Formula & Space group & Case & Theory & Diffusion energy barrier [eV] \\
\hline
Lu2Ti2O7 & Fd-3m & Lu migration by the vacancy mechanism, charge: 3, path: the easiest & ML-HSE06 on a learned potential's paths & 1.95 \\